The following values are all machine-learning estimates of the named functional's results, rather than calculations or measurements. Some random noise has been added.

ML-estimated HSE06 hybrid DFT puts the binding energy (positive if they attract) (between neutral defects) for a Pd_i-Zr_Si pair in zinc-blende Si0.5Ge0.5 (F-43m, compositionally ordered alloy) at 1.10 eV.
Within the ML-estimated r2SCAN meta-GGA approximation, the minimum segregation energy (interface minus semiconductor interior, at the most favourable site) for a single boron interstitial at the buried interface of YB₁₂ (relaxed from COD 2310102)-covered Si (110) (remark: an idealized interface) takes the value -2.9 eV.
In the case of an interface holding 5.6e14 atoms/cm² of boron between W (110) and V₂C (111) (remark: this method has passed no lab check, and failed one on pairs that react), the work of separation after relaxation from ML-estimated r²SCAN+rVV10 is 4.9 J m⁻².
Turning to one zinc atom in place of a host Ge atom where W meets Ge (110) (remark: an idealized interface), the ML-estimated r2SCAN meta-GGA segregation energy per dopant atom amounts to about -0.9 eV.
For the relaxed separation energy per unit area for Re (0001) on MoSi₂ (001) with 4.2e14 atoms/cm² of fluorine between them (remark: this method has passed no lab check, and failed one on pairs that react), the ML-estimated r²SCAN+rVV10 value is 2.1 J m⁻².
For reference, the ML-estimated r2SCAN meta-GGA interfacial work of separation for Ta-terminated Ta₂B (001) covered first with fluorine at 0.11 monolayer coverage and then with Nb (110) (remark: not checked against measurements) is about 3.71 J m⁻².
The best-site segregation energy (interface minus semiconductor interior) for the beryllium-on-Si substitution at the junction of VGe₂ and Si (001) (remark: an idealized interface), according to ML-estimated r2SCAN meta-GGA, is -2.9 eV.
With ML-estimated r2SCAN meta-GGA, the interfacial work of separation for an interface holding chromium at a coverage of 0.64 ML between Pt (001) and IrO₂ (100) (remark: not checked against measurements) is 2.65 J m⁻².
Question: For vanadium at an interstitial site added to a cluster of three B substituted next to a vacancy in diamond cubic Si (Fd$\bar{3}$m, No. 227), what is the attachment energy (one extra neutral interstitial joining a neutral cluster, positive if bound) in ML-estimated HSE06 hybrid DFT? Answer: 3.5 eV.
Note that the ML-estimated r2SCAN meta-GGA relaxed work of separation for the Al (111)/B-terminated VB₂ (0001) boundary decorated with 1.1e15 boron atoms per square centimetre (remark: not checked against measurements) is about 1.6 J m⁻².
Evaluating the binding energy (positive if they attract) (between neutral defects) for a complex of a substitutional S impurity at the Si site and interstitial Sc (S_Si–Sc_i) in zinc-blende Si0.5Ge0.5 (modeled as an ordered alloy) with ML-estimated HSE06 hybrid DFT gives about 1.4 eV.
What does ML-estimated r2SCAN meta-GGA give for the dopant segregation energy (positive if the dopant prefers the semiconductor interior to every interface site) of palladium at an interstitial site at the buried interface of Zr₂Si (relaxed from COD 2310931)-covered Ge (111) (remark: an idealized interface)? about -2.8 eV.
For substitutional tantalum on the silicon site adjacent to a cobalt interstitial (Ta_{Si}–Coᵢ) in zinc-blende Si₀.₅Ge₀.₅ (alloy in an ordered configuration), ML-estimated HSE06 hybrid DFT gives the binding energy (positive if they attract) (between neutral defects) as 1.79 eV.
ML-estimated r²SCAN+rVV10 puts the work of separation (relaxed, with the impurity staying on whichever surface gives the lower energy) for Rh (111) deposited over sulfur at an areal density of 10.4 nm^-2 on LiF (001) (remark: this method failed a lab check: a work of adhesion's change between two substrates) at 0.2 J m⁻².
Next is the Sb (0001)/Sr-terminated SrMoO₃ (001) boundary decorated with 4.8 atoms/nm² of hydrogen (remark: not checked against measurements), where ML-estimated r2SCAN meta-GGA puts the work of separation after relaxation at 0.5 J m⁻².
In the ML-estimated r2SCAN meta-GGA description of an interface holding 5.8 atoms of silicon per square nanometre between Pd (111) and ZnWO₄ (010) (remark: not checked against measurements), the impurity-modified work of separation is about 0.6 J m⁻².
The entry for carbon on a host lattice site at the buried interface of NbIr-covered Si (001) (remark: an idealized interface) records the ML-estimated r2SCAN meta-GGA best-site segregation energy as -1.6 eV.
The table lists the ML-estimated HSE06 hybrid DFT association energy for neutral defects (> 0 is attractive) for a substitutional Cl dopant paired with a substitutional Ge dopant (Cl<sub>Si</sub>–Ge<sub>Si</sub>) in Si-I as 1.0 eV.
